## Ga3Zr/Al2O3 stack
ML-r2SCAN meta-GGA results
remark: a learned potential made the glass
work of separation W_sep without relaxation: 0.84 J m⁻²

## Lu3Mg on amorphous SiO2
ML-r2SCAN meta-GGA results
remark: a learned potential made the glass
work of separation W_sep without relaxation: 3.05 J m⁻²

## IrNb/HfO2 stack, with 2 O/nm² at the interface
ML-r2SCAN meta-GGA results
remark: a learned potential made the glass
work of separation W_sep without relaxation: 3.71 J m⁻²

## Ti3Ca on amorphous ZrO2
ML-r2SCAN meta-GGA results
remark: a learned potential made the glass
work of separation W_sep without relaxation: 3.72 J m⁻²

## largely disordered BaLa/Al2O3 stack
ML-r2SCAN meta-GGA results
remark: a learned potential made the glass
work of separation W_sep without relaxation: 3.13 J m⁻²

## crystalline VW on amorphous ZrO2
ML-r2SCAN meta-GGA results
remark: a learned potential made the glass
work of separation W_sep without relaxation: 3.52 J m⁻²

## Ta3Nb/Al2O3 stack
ML-r2SCAN meta-GGA results
remark: a learned potential made the glass
work of separation W_sep without relaxation: 3.08 J m⁻²

## BaW on amorphous ZrO2
ML-r2SCAN meta-GGA results
remark: a learned potential made the glass
work of separation W_sep without relaxation: 2.58 J m⁻²

## NbAl/ZrO2 stack
ML-r2SCAN meta-GGA results
remark: a learned potential made the glass
work of separation W_sep without relaxation: 2.31 J m⁻²

## crystalline Au3PbN4/SiO2 stack
ML-r2SCAN meta-GGA results
remark: a learned potential made the glass
work of separation W_sep without relaxation: 0.56 J m⁻²

## BaNb/Al2O3 stack
ML-r2SCAN meta-GGA results
remark: a learned potential made the glass
work of separation W_sep without relaxation: 2.17 J m⁻²

## crystalline TaZrC2/HfO2 stack, with 2 O/nm² at the interface
ML-r2SCAN meta-GGA results
remark: a learned potential made the glass
work of separation W_sep without relaxation: 3.60 J m⁻²

## crystalline Ti3Hf/ZrO2 stack
ML-r2SCAN meta-GGA results
remark: a learned potential made the glass
work of separation W_sep without relaxation: 4.87 J m⁻²

## crystalline YZrN2 on amorphous Al2O3
ML-r2SCAN meta-GGA results
remark: a learned potential made the glass
work of separation W_sep without relaxation: 1.92 J m⁻²

## crystalline IrW/HfO2 stack
ML-r2SCAN meta-GGA results
remark: a learned potential made the glass
work of separation W_sep without relaxation: 2.91 J m⁻²

## Zr3V/Al2O3 stack
ML-r2SCAN meta-GGA results
remark: a learned potential made the glass
work of separation W_sep without relaxation: 3.83 J m⁻²

## ReAl/HfO2 stack
ML-r2SCAN meta-GGA results
remark: a learned potential made the glass
work of separation W_sep without relaxation: 2.39 J m⁻²

## BeHf/HfSiO4 stack
ML-r2SCAN meta-GGA results
remark: a learned potential made the glass
work of separation W_sep without relaxation: 2.93 J m⁻²

## MnSi on amorphous ZrO2
ML-r2SCAN meta-GGA results
remark: a learned potential made the glass
work of separation W_sep without relaxation: 1.39 J m⁻²

## CZn/Al2O3 stack
ML-r2SCAN meta-GGA results
remark: a learned potential made the glass
work of separation W_sep without relaxation: 1.21 J m⁻²

## crystalline Au3Ta/Al2O3 stack
ML-r2SCAN meta-GGA results
remark: a learned potential made the glass
work of separation W_sep without relaxation: 1.77 J m⁻²

## IrSr/HfO2 stack
ML-r2SCAN meta-GGA results
remark: a learned potential made the glass
work of separation W_sep without relaxation: 2.42 J m⁻²

## Rh3Mg on amorphous HfO2
ML-r2SCAN meta-GGA results
remark: a learned potential made the glass
work of separation W_sep without relaxation: 2.60 J m⁻²

## Bi3Pt/HfO2 stack, with 2 O/nm² at the interface
ML-r2SCAN meta-GGA results
remark: a learned potential made the glass
work of separation W_sep without relaxation: 1.23 J m⁻²